Machine-learning estimates for materials that may not exist (not first-principles results).

crystalline Ti3TaC4 on amorphous HfO2 by ML-r2SCAN meta-GGA (remark: a learned potential made the glass; this method failed a lab check) -> effective work function 4.39 eV
crystalline PdN gate electrode on a-Al₂O₃ by ML-r2SCAN meta-GGA (remark: a learned potential made the glass; this method failed a lab check) -> effective work function 4.61 eV
GaTi on amorphous Al2O3 with 4.5 O/nm² between them by ML-r2SCAN meta-GGA (remark: a learned potential made the glass; this method failed a lab check) -> effective work function 4.31 eV
LaTi gate electrode on a-ZrO₂ by ML-r2SCAN meta-GGA (remark: a learned potential made the glass; this method failed a lab check) -> effective work function 3.58 eV